ML estimates.

ML-r2SCAN+rVV10 gives triclinic C₆H₉N₅Pd (P-1, no. 2) a formation energy of 0.00 eV per atom. ML-r2SCAN with HSE06 band edges gives a selenium substitutional on oxygen in orthorhombic TiSi₂O₆ (Pmna, no. 53) (remark: further charges may be stable) a transition level above valence band (+1/0) of 1.78 eV. ML-r2SCAN+rVV10 predicts that a (0001)-oriented surface of hexagonal Ca₃ZrSb₅ (P6₃/mcm, no. 193) has a work function of 3.84 eV. ML-r2SCAN+rVV10 gives monoclinic La₂ScSb₃ (C2/m, no. 12) a predicted band gap of 0.00 eV.